At the ML-DFT-r2SCAN level, orthorhombic Au4BiSb (space group #38) shows a cohesive energy with spin-orbit coupling of 3.03 eV/atom.

At the ML-r2SCAN shifted to the HSE06 gap level, Ba2Na3As5 (space group Pmn21) shows a direct absorption at 589 nm of 20.2 per μm.

According to ML-DFT-r2SCAN, triclinic Al8K7NO15Pb (space group #2) has a density of 3.24 g/cm³.

At the ML-DFT-HSE06 level, triclinic C10H11ClN2OS (space group #2) shows an estimated least direct gap of 4.13 eV.

According to ML-DFT-r2SCAN, tetragonal Cs3F23Hg7Pu2 (space group #131) has a longitudinal sound speed of 3.19 km/s.

At the ML-r2SCAN+rVV10 shifted to the HSE06 gap level, Li2CuPuCl8 (space group P-1) shows a refractive index at 589 nm of 1.94.

At the ML-DFT-r2SCAN level, C13H14O3S2 (space group P21) shows a largest shear thickness coupling k2 of 1.4 %.

According to ML-r2SCAN with spin–orbit coupling, C6H10INO2 (space group P-1) has a conduction spin splitting coefficient α of 0.0000 eV Å.

At the ML-r2SCAN+rVV10 with HSE06 band edges level, a tin dioxide (100) [P4_2/mnm]/Cu2CdSiS4(110) [Pmn2_1] junction shows a conduction offset (film less substrate) of -2.12 eV.

At the ML-r2SCAN+rVV10 and r2SCAN level, tetragonal Ca4Se5Sn (space group #79) shows a largest clamped film e31f of 0.205 C/m².

At the ML-DFT-HSE06 level, orthorhombic AsKLiMgO4 (space group #18) shows an estimated least direct gap of 4.57 eV.

At the ML-r2SCAN with HSE06 band edges level, K at the Ba position (K_Ba) in trigonal BaCu2GeS4 (space group #152) (in the growth environment that most promotes this defect) (remark: further charges may be stable) shows a formation energy with Fermi level at valence band top (charge -1) of 0.99 eV.

According to ML-r2SCAN+rVV10, orthorhombic AgBaLaO2S (space group #63) (T/K = 300) has a median speed (heat carriers) of 2.07 km/s.

At the ML-r2SCAN shifted to the HSE06 gap with spin–orbit coupling level, RbBiGeSe4 (space group P21/c) shows an efficiency of an ideal solar cell 0.5 μm thick by direct absorption of 24.8 %.

According to ML-DFT-r2SCAN, orthorhombic Au15Cd12Mg6SeTe2 (space group #47) has a states at Fermi level with spin-orbit coupling of 0.259 per eV per atom.

According to ML-DFT-r2SCAN, Ba3Tm2Ge3O12 (space group Ia-3d) has a density of 6.49 g/cm³.